Estimates for ideal, clean interfaces

| compound | theory | remark | work of separation W_sep [J/m²] |
|---|---|---|---|
| CuPd(110) in contact with Mo5Si3(101) | estimated r2SCAN+rVV10 | this method has passed no lab check, and failed one on pairs that react | 3.76 |